Machine-learning estimates, not calculations

At the surrogate r²SCAN+rVV10 level, Pm-3m RuAl(110) on P42/ncm AuBr(001) (remark: this method failed a lab check: work of separation) shows a work of separation per unit area of 0.79 J/m^2.

At the surrogate r²SCAN+rVV10 level, K3Bi(10-10) (P6_3/mmc) grown on GdInO3(11-20) (P6_3cm) shows a work of separation per unit area of 0.58 J/m^2.

According to surrogate r²SCAN+rVV10, YGa2(11-20) (P6/mmm) grown on GeTe(11-20) (R3m) (remark: this method failed a lab check: work of separation) has a work of separation per unit area of 1.25 J/m^2.

According to surrogate r²SCAN+rVV10, MgTe(10-10) (P6_3mc) grown on Sr3SiO(010) (Pnma) has a work of separation per unit area of 1.16 J/m^2.

According to surrogate r²SCAN+rVV10, HfRu(100) (Pm-3m) grown on V(100) (Im-3m) has a work of separation per unit area of 5.39 J/m^2.

According to surrogate r²SCAN+rVV10, the Al(001)/CaWO4(001) (scheelite type) interface (remark: this method failed a lab check: a work of adhesion's change between two substrates) has an interface separation energy of 0.55 J/m^2.

According to surrogate r²SCAN+rVV10, Pm-3m YbIn(111) on P63mc GaN(10-10) (remark: this method failed a lab check: work of separation) has a work of separation per unit area of 1.65 J/m^2.

According to surrogate r²SCAN+rVV10, Fe3Al(100) (Fm-3m) grown on Pd2B(010) (Pnnm) has a work of separation per unit area of 3.9 J/m^2.

According to surrogate r²SCAN+rVV10, Au(111) (Fm-3m) grown on K3Bi(0001) (P6_3/mmc) (remark: this method failed a lab check: work of separation) has a work of separation per unit area of 0.96 J/m^2.

At the surrogate r²SCAN+rVV10 level, Fd-3m YIr2(110) on Cmcm YGe(001) shows a work of separation per unit area of 3.09 J/m^2.

At the surrogate r²SCAN+rVV10 level, Pt2Ge(10-10) (P-62m) grown on Ba2ZnSb2(010) (Ibam) (remark: this method failed a lab check: work of separation) shows a work of separation per unit area of 1.7 J/m^2.

According to surrogate r²SCAN+rVV10, P63/mmc V2GaC(0001) on P63/mmc Sc2O2S(0001) (remark: this method failed a lab check: work of separation) has a work of separation per unit area of 1.89 J/m^2.

According to surrogate r²SCAN+rVV10, R-3 ZnTiO3(10-14) on R-3c GaF3(10-14) has a work of separation per unit area of 1.72 J/m^2.

At the surrogate r²SCAN+rVV10 level, Fm-3m VN(100) on Pm-3m SrTl(110) shows a work of separation per unit area of 1.23 J/m^2.

At the surrogate r²SCAN+rVV10 level, NbGa3(101) (I4/mmm) grown on Ni(100) (Fm-3m) shows a work of separation per unit area of 4.08 J/m^2.

According to surrogate r²SCAN+rVV10, Cmcm CrB(111) on Fm-3m Co(100) has a work of separation per unit area of 4.83 J/m^2.